These notes report only estimates from a machine-learned model of what the named methods would give, not calculations or measurements. Some random noise has been added.

When Pd at an interstitial site at the buried interface of Zr2Si-covered Ge(111) (remark: an idealized interface) is treated with estimated r2SCAN, the segregation energy is -3.2 eV.
Result for the RhSi/Si(001) heterointerface hosting Zn on the Si sublattice (remark: an idealized interface), estimated r2SCAN level, segregation energy (minimum dopant energy over interface sites minus its energy within the semiconductor): -2.19 eV.
If you need the bulk-to-interface transfer energy (dopant energy at the best interface site minus that in the semiconductor) for alpha-FeSi2 (tetragonal) on Ge(001) with Bi occupying one Ge site at the interface (remark: an idealized interface), estimated r2SCAN gives -1.88 eV.
With the estimated r2SCAN functional, the dopant segregation energy (best interface site relative to the semiconductor interior, negative if the interface is preferred) for P substituting for Si in the interfacial region of Er/SiGe(001) (remark: an idealized interface) works out to -2.9 eV.
The entry for O at an interstitial site sitting between the amorphous Ti0.6Zn0.4O1.6 film and the SiGe(001) surface (remark: an idealized interface; a learned potential made the glass) records the estimated r2SCAN segregation energy (minimum dopant energy over interface sites minus its energy within the semiconductor) as -0.02 eV.
For an interstitial Zn atom at the interface that Si(110) forms with V3Ge (remark: an idealized interface), estimated r2SCAN gives the segregation energy (energy change on moving the dopant from inside the semiconductor to its most stable interface site) as -2.62 eV.
Method: estimated r2SCAN; property: interfacial segregation energy (energy at the preferred interface site, taking the semiconductor interior as zero); structure: the B interstitial located at the Si(001)/Hf (hcp) boundary (remark: an idealized interface); value: -4.95 eV.
The estimated r2SCAN data give the best-site segregation energy (interface minus semiconductor interior) for the W/Si(110) interface with the Ta_i defect (remark: an idealized interface) as about -2.1 eV.
We report the estimated r2SCAN segregation energy for Ta2Ni on Ge(001) with interstitial Ru at the interface (remark: an idealized interface) as -3.2 eV.
Estimated r2SCAN | an interstitial Mo atom at the boundary between Si(001) and a film of Zr5Ge3 (Mn5Si3 type) (remark: an idealized interface) | minimum segregation energy (interface minus semiconductor interior, at the most favourable site) | -2.90 eV
Within estimated r2SCAN, the segregation energy (best interface site versus semiconductor bulk, negative values favour pile-up) for B on a host lattice site at the buried interface of Li-covered Ge(110) (remark: an idealized interface) comes to -0.89 eV.
Note on the amorphous Y2O3/SiGe(001) heterointerface hosting a substitutional S atom (remark: an idealized interface; a learned potential made the glass): segregation energy (negative when the best interface site is more stable than a site inside the semiconductor) with estimated r2SCAN is -2.1 eV.
In the case of Sb substituting for Ge at the interface of Ge(001) with an overlayer of Mo2N (relaxed from COD 1541975) (remark: an idealized interface), the best-site segregation energy (interface minus semiconductor interior) from estimated r2SCAN is -0.7 eV.
The interface segregation energy that estimated r2SCAN assigns to the amorphous Hf2La2O7/Si(001) heterointerface hosting the Cr_i defect (remark: an idealized interface; a learned potential made the glass) is 0.7 eV.
If you need the best-site segregation energy for As occupying one Si site at the buried interface of NbSi2-covered SiGe(001) (remark: an idealized interface), estimated r2SCAN gives about -0.88 eV.
The estimated r2SCAN segregation energy (final minus initial energy as the dopant leaves the semiconductor interior for the best interface site) for a substitutional Si atom at the boundary between Ge(001) and a film of Hf2Si (CuAl2 type) (remark: an idealized interface) is -0.3 eV.
